ML-DFT (r2SCAN) predicts that an amorphous SiO2–HfO2 dielectric stack incorporating a layer of W–In–O with cation fractions of 75% W and 25% In (remark: a learned potential made the glass; this method failed a lab check; the HfO2 is largely crystalline) has a shift in threshold voltage of -0.209 V.

ML-DFT (r2SCAN) gives an amorphous SiO2–HfO2 dielectric stack incorporating a layer of Na–Sc–O with cation fractions of 75% Na and 25% Sc (remark: a learned potential made the glass; this method failed a lab check; the HfO2 is largely crystalline) a shift in threshold voltage of -1.308 V.